Estimated by a model fitted to DFT

| Crystal | Theory | Remark | Interfacial work of separation [J/m2] |
|---|---|---|---|
| tetragonal ditantalum silicide (211) grown on cubic lithium chloride (100) | surrogate r2SCAN+rVV10 | this method failed a lab check: work of separation | 0.42 |
| hexagonal Nb5N6(0001) grown on CsCl-type PrCd(111) | surrogate r2SCAN+rVV10 | - | 3.24 |
| Pm-3m Cu3Au(110) on Fd-3m NdMg2(111) | surrogate r2SCAN+rVV10 | - | 2.7 |
| Im-3m Nb(111) on R-3m GaGeTe(0001) | surrogate r2SCAN+rVV10 | this method failed a lab check: work of separation | 1.72 |
| C15 MgCu2(110) grown on orthorhombic SrGd2O4(001) | surrogate r2SCAN+rVV10 | this method failed a lab check: work of separation | 1.16 |
| rhombohedral strontium nitride bromide (10-14) grown on orthorhombic scandium(III) telluride (001) | surrogate r2SCAN+rVV10 | - | 0.76 |
| cubic iron rhodium (110) grown on B27-TiB(001) | surrogate r2SCAN+rVV10 | - | 4.45 |
| tetragonal Mo5Ge3(110) grown on hexagonal dysprosium(0001) | surrogate r2SCAN+rVV10 | - | 3.43 |
| B2 HoMg(100) grown on cubic scandium trialuminide (100) | surrogate r2SCAN+rVV10 | - | 2.49 |
| tetragonal tantalum phosphide (001) grown on cubic iron(110) | surrogate r2SCAN+rVV10 | - | 4.45 |
| cubic ZrIr3(111) grown on hexagonal cobalt(0001) | surrogate r2SCAN+rVV10 | - | 4.4 |
| trigonal tantalum hemicarbide (0001) grown on orthorhombic iridium monosilicide (010) | surrogate r2SCAN+rVV10 | - | 5.29 |